Surrogate-model predictions for materials that may not exist.

At the ML-r²SCAN+rVV10 level, glassy SiLaON (26.8 at.% Si, 12.6 at.% La, 36.3 at.% O and 24.2 at.% N) (remark: a learned potential made the glass) shows a formation energy of -2.46 eV atom⁻¹.

At the ML-hybrid DFT (HSE06) level, Ac8Ge7TcTe20 (P1, #1) shows a predicted E_gap of 0.99 eV.